Estimates for ideal, clean interfaces

{"compound": "YB₆(110) (Pm3̄m) grown on Nd₂O₂Te(103) (I4/mmm)", "method": "ML-estimated r2SCAN+rVV10", "remark": "this method failed a lab check: work of separation", "work of separation [J m⁻²]": 1.43}
{"compound": "F-43m AlAs(100) on Fm-3m RbF(100)", "method": "ML-estimated r2SCAN+rVV10", "work of separation [J m⁻²]": 0.91}
{"compound": "Au(100) (Fm3̄m) grown on PtP₂(100) (Pa3̄)", "method": "ML-estimated r2SCAN+rVV10", "remark": "this method failed a lab check: work of separation", "work of separation [J m⁻²]": 2.33}
{"compound": "Pnma SnSe(100) on R-3m RbTbS2(10-14)", "method": "ML-estimated r2SCAN+rVV10", "work of separation [J m⁻²]": 0.55}
{"compound": "Cr(100) (Im3̄m) grown on IrO₂(110) (P4₂/mnm)", "method": "ML-estimated r2SCAN+rVV10", "work of separation [J m⁻²]": 4.23}
{"compound": "Fe(110) coating on VSi₂(0001) (C40 type)", "method": "ML-estimated r2SCAN+rVV10", "remark": "this method has passed no lab check, and failed one on pairs that react", "work of separation [J m⁻²]": 4.75}
{"compound": "R-3 NaBiO3(0001) on P63/mmc GaS(0001)", "method": "ML-estimated r2SCAN+rVV10", "work of separation [J m⁻²]": 0.23}
{"compound": "Li₂Se(110) (Fm3̄m) grown on Ga₂O₃(100) (C2/m)", "method": "ML-estimated r2SCAN+rVV10", "work of separation [J m⁻²]": 0.67}
{"compound": "Nb₂AlC(0001) (P6₃/mmc) grown on Pd₂Si(101̄0) (P6̄2m)", "method": "ML-estimated r2SCAN+rVV10", "work of separation [J m⁻²]": 4.43}
{"compound": "Pd₃B(001) (Pnma) grown on ZrRu(110) (Pm3̄m)", "method": "ML-estimated r2SCAN+rVV10", "work of separation [J m⁻²]": 4.07}
{"compound": "Co₂MnSi(111) (Fm3̄m) grown on SnS(100) (Pnma)", "method": "ML-estimated r2SCAN+rVV10", "remark": "this method failed a lab check: work of separation", "work of separation [J m⁻²]": 2.02}
{"compound": "InBi(001) (P4/nmm) grown on Ti₃AlN(111) (Pm3̄m)", "method": "ML-estimated r2SCAN+rVV10", "work of separation [J m⁻²]": 1.66}
{"compound": "Mg₂Ge(110) (Fm3̄m) grown on ScCl₃(0001) (R3̄)", "method": "ML-estimated r2SCAN+rVV10", "work of separation [J m⁻²]": 0.18}
{"compound": "Ta(110) (Im3̄m) grown on KInTe₂(110) (I4/mcm)", "method": "ML-estimated r2SCAN+rVV10", "remark": "this method failed a lab check: work of separation", "work of separation [J m⁻²]": 1.98}
{"compound": "Hf₃Al₃C₅(0001) (P6₃/mmc) grown on Bi₂TeO₅(100) (Aem2)", "method": "ML-estimated r2SCAN+rVV10", "remark": "this method failed a lab check: work of separation", "work of separation [J m⁻²]": 1.91}
{"compound": "Pa-3 MgTe2(110) on Fm-3m Li2S(110)", "method": "ML-estimated r2SCAN+rVV10", "work of separation [J m⁻²]": 0.52}